Zr2NH (P-3m1, No. 164) by ML-DFT-r2SCAN -> resistivity at 300 K 22.6 μΩ cm